Neural-network predictions for materials that may not exist:

ML-r2SCAN+rVV10 run on CrSe3 (P2_1/c) finished: average electron effective mass = 1.00 m_0